Machine-learning estimates, not calculations

1. polar orthorhombic HfO2, C_i-F_i complex: ML-predicted HSE06 pair binding energy at total charge -1 0.5 eV
2. diamond cubic Si, Sb on Si's site next to interstitial Li: ML-estimated HSE06 binding energy (positive if they attract) (Sb_Si(+1) + Li_i(+1) → Sb_Si–Li_i(+2)) -0.4 eV
3. wurtzite GaN, interstitial F atom and an empty N lattice site on neighbouring sites: ML-predicted HSE06 stabilization energy of the pair in v_N(+1) + F_i(+1) → v_N–F_i(+2) 2.65 eV
4. 4H-SiC, nearest-neighbor pair of a Te atom occupying a C site and C substituting for Si: ML-predicted HSE06 binding energy (positive if they attract) (C_Si(0) + Te_C(+1) → C_Si–Te_C(+1)) 1.99 eV
5. c-In2O3, Y_In substitutional defect as a nearest neighbour of C on the In sublattice: estimated HSE06 pair binding energy at total charge +2 0.52 eV
6. alpha-quartz SiO2 [P3221], Nb_Si-V_Si complex: ML-HSE06 binding energy (positive if they attract) (Nb_Si(+1) + v_Si(-2) → Nb_Si–v_Si(-1)) 4.74 eV
7. wurtzite AlN, Mn on Al's site next to a vacancy of N: surrogate HSE06 binding energy (positive if they attract) (Mn_Al(+1) + v_N(+2) → Mn_Al–v_N(+3)) 0.35 eV
8. MgO [Fm-3m], nearest-neighbour pair of the La-on-Mg substitution and the K_Mg substitutional defect: ML-predicted HSE06 neutral complex dissociation energy 6.2 eV
9. Hf0.5Zr0.5O2 in hafnia's polar orthorhombic form, with Hf and Zr in alternate (001) planes, one Te atom in place of a host O atom as a nearest neighbour of substitutional Cu on the Hf site: surrogate HSE06 binding energy (positive if they attract) (Cu_Hf(-2) + Te_O(+2) → Cu_Hf–Te_O(0)) 2.7 eV
10. beta-Ga2O3 [C2/m], interstitial C beside a Zn_Ga substitution: estimated HSE06 binding energy (positive if they attract) (Fermi level at mid-gap) 1.34 eV
11. CaF2 [Fm-3m], C on Ca's site next to interstitial H: ML-estimated HSE06 binding energy for C_Ca(0) + H_i(-1) → C_Ca–H_i(-1) 3.59 eV
12. β-Si3N4, single Ge atom replacing Si paired with a single Zr atom replacing Si at nearest-neighbour distance: ML-predicted HSE06 binding energy for E_F pinned at the conduction band's bottom -1.28 eV
13. InGaZnO4 [P2/m], 1NN complex of the Hf-on-Ga substitution with the Cd-on-In substitution, an ordered alloy: surrogate HSE06 binding energy of the neutral pair 2.83 eV
14. A-type La2O3, K_La substitution next to substitutional tin on the lanthanum sublattice: estimated HSE06 fixed-charge binding energy (q = +2) 0.66 eV
15. α-Al2O3 [R-3c], Ge on Al's site next to In on Al's site: ML-HSE06 binding energy (attraction positive) for Ge_Al(-1) + In_Al(-2) → Ge_Al–In_Al(-3) 0.3 eV
16. bulk hexagonal BN, Ag_B substitutional defect paired with P at a site normally held by B at nearest-neighbour distance: ML-estimated HSE06 binding energy evaluated at the conduction band's bottom 0.35 eV